Estimated by a model fitted to DFT

| compound | symmetry | case | functional | remark | result |
|---|---|---|---|---|---|
| wurtzite ZnO | P63mc | Mo atom occupying a Zn site next to a H atom at an interstitial site | ML-predicted HSE06 | - | binding energy (positive if they attract) (Mo_Zn(+1) + H_i(+1) → Mo_Zn–H_i(+2)) -0.46 eV |
| α-Ge | - | one Cu atom in an interstitial position and the Bi-on-Ge substitution side by side | ML-estimated HSE06 | shallow levels aren't counted | transition level for +2/0 relative to the VBM 0.61 eV |
| HfZrO4 | Pc | tungsten in place of one zirconium atom beside tantalum at a zirconium site, an ordered alloy | ML-HSE06 | - | binding energy of the pair in charge state -3 0.44 eV |
| silicon | - | Hf on interstitial sites, q = +4 | ML-estimated r2SCAN | - | diffusion barrier 1.56 eV |